ML estimates (not first-principles results)

Calculations on Au2Bi in contact with 3C-SiC (001) with ML-r2SCAN with HSE06 band edges (remark: this method failed a lab check) yield an electron injection barrier of 0.40 eV.

With ML-r2SCAN with HSE06 band edges, we obtain for Au5Sn in contact with α-Ga2O3 (11-20) (remark: this method failed a lab check) an electron injection barrier of 0.85 eV.

With ML-r2SCAN with HSE06 band edges, we obtain for Hf5Ga3 in contact with GaN (000-1) (remark: this method failed a lab check) an electron injection barrier of 0.78 eV.

With ML-r2SCAN with HSE06 band edges, we obtain for Fe2B in contact with Ge (001) (remark: this method failed a lab check) an electron injection barrier of 0.52 eV.

Calculations on PtSn on 3C-SiC(110) with ML-r2SCAN with HSE06 band edges (remark: this method failed a lab check) yield an electron injection barrier of 0.71 eV.

Calculations on ScGa2 in contact with α-Ga2O3 (0001) with ML-r2SCAN with HSE06 band edges (remark: this method failed a lab check) yield an electron injection barrier of 0.07 eV.

Calculations on TiH2 on Ge(111) with ML-r2SCAN with HSE06 band edges (remark: this method failed a lab check) yield an electron injection barrier of 0.53 eV.

With ML-r2SCAN with HSE06 band edges, we obtain for ZrCr2 in contact with Si (001), with Ca segregated at the interface (remark: this method failed a lab check) an electron injection barrier of 0.29 eV.